Surrogate-model predictions

- GaP in F-43m, interstitial W diffusion, zinc-blende, charge +2: estimated r2SCAN kinetic barrier to long-range diffusion 1.37 eV
- monoclinic ZrO2 in P21/c, Na_Zr-W_Zr complex: ML-estimated HSE06 binding energy in the neutral charge state 5.53 eV
- zinc-blende AlAs, Ta atom at an interstitial site, q = +4: surrogate r2SCAN hopping barrier for long-range diffusion 2.06 eV
- crystalline InGaZnO4, with Ga and Zn ordered in rows, one Mn atom in an interstitial position immediately neighbouring substitutional Si on the In site: ML-HSE06 binding energy (positive if they attract) (between neutral defects) 0.53 eV
- zinc-blende ZnS, first-neighbour pair formed by the Zr_Zn substitutional defect and the Ta_Zn substitutional defect: ML-HSE06 association energy for Ta_Zn(+1) + Zr_Zn(+1) → Ta_Zn–Zr_Zn(+2) -0.15 eV
- 4H-SiC, Ti occupying one Si site in the first coordination shell of O on the Si sublattice: ML-estimated HSE06 (remark: shallow levels aren't counted) 0/-1 transition level relative to the CBM (downward) 0.42 eV
- Hf0.5Zr0.5O2 in hafnia's polar orthorhombic form, with Hf and Zr in alternate (001) planes, nearest-neighbour pair of one Y atom in place of a host Zr atom and Re occupying one Zr site: ML-HSE06 fixed-charge binding energy for Re_Zr(-2) + Y_Zr(-1) → Re_Zr–Y_Zr(-3) -0.18 eV
- cubic BN, Br on N's site next to interstitial Cu: ML-estimated HSE06 stabilization energy of the pair in Br_N(0) + Cu_i(0) → Br_N–Cu_i(0) 1.83 eV
- hexagonal La2O3, Sb occupying one La site directly beside one Ti atom in place of a host La atom: ML-estimated HSE06 binding energy with the Fermi level at mid-gap 0.29 eV
- diamond, Ge_C-Fe_i pair: ML-estimated HSE06 binding energy associated with Ge_C(0) + Fe_i(-1) → Ge_C–Fe_i(-1) 0.84 eV
- α-quartz GeO2 in P3121, substitutional Ag on the Ge sublattice next to N at an O site: ML-predicted HSE06 (remark: shallow levels aren't counted) thermodynamic charge transition level (-1/-2) from the valence band 3.83 eV
- ceria (CeO2) in Fm-3m, vacancy of O next to interstitial H: ML-estimated HSE06 (remark: shallow levels aren't counted) +3/+1 ionization level above the VBM 2.19 eV
- beta-Ga2O3 in C2/m, Li_Ga-Cl_i complex: ML-predicted HSE06 (remark: shallow levels aren't counted) 0/-1 thermodynamic level below the CBM 2.7 eV
- bixbyite In2O3, S substituting for O beside a Li_In substitution: estimated HSE06 energy released by the reaction Li_In(0) + S_O(+2) → Li_In–S_O(+2) 4.22 eV
- wurtzite GaN in P63mc, O interstitial in the first coordination shell of the W-on-Ga substitution: ML-predicted HSE06 binding energy (positive if they attract) (Fermi level at the valence band's top) 0.01 eV
- Si-I, Ca at a site normally held by Si and an interstitial Li atom side by side: estimated HSE06 binding energy (positive if they attract) (Fermi level at mid-gap) 0.91 eV